Output of a DFT surrogate (not first-principles results):

Calculations on LaCoNaF<sub>6</sub> (No. 163) with ML-r2SCAN+U yield an elastic stiffness constant C<sub>33</sub> of 72 GPa.
Calculations on Cu<sub>4</sub>Ga<sub>7</sub>Zn (No. 2) with ML-r²SCAN yield an elastic stiffness constant C<sub>33</sub> of 140 GPa.
Calculations on Ga<sub>3</sub>Zn<sub>4</sub>MgCa<sub>2</sub> (No. 71) with ML-r²SCAN yield an elastic stiffness constant C<sub>33</sub> of 103 GPa.
Calculations on Ga<sub>4</sub>AuNb<sub>3</sub>Y<sub>2</sub> (No. 115) with ML-r²SCAN yield an elastic stiffness constant C<sub>33</sub> of 198 GPa.
With ML-r²SCAN, we obtain for Ti2Ge3Si (Pmma) an elastic stiffness constant C<sub>33</sub> of 215 GPa.
Calculations on Ga<sub>2</sub>ZnSe<sub>4</sub> (No. 5) with ML-r2SCAN+rVV10 yield an elastic stiffness constant C<sub>33</sub> of 80 GPa.
With ML-r²SCAN, we obtain for PbNa<sub>3</sub>F<sub>7</sub> (No. 8) an elastic stiffness constant C<sub>33</sub> of 68 GPa.
Calculations on Pt<sub>5</sub>IrSc<sub>6</sub> (No. 65) with ML-r²SCAN yield an elastic stiffness constant C<sub>33</sub> of 198 GPa.